Surrogate-model predictions

We ran ML-estimated r2SCAN+rVV10 on rhombohedral CaSnO3(0001) grown on hexagonal MoS2(0001) and found that its work of separation is 0.46 J/m².

We ran ML-estimated r2SCAN+rVV10 on hexagonal Pt2Si3(0001) grown on cubic Ni(111) and found that its work of separation is 4.03 J/m².